{"formula": "molybdenum phosphide (0001)/Si2CN4(100) Schottky contact", "xc": "ML-r2SCAN+rVV10 with HSE06 band edges", "remark": "this method failed a lab check", "φ_Bp [eV]": 2.76}
{"formula": "Ag2CdGeTe2Se2", "sg": "C2", "xc": "ML-DFT (r2SCAN)", "r2SCAN E_g w/o SOC [eV]": 0.32}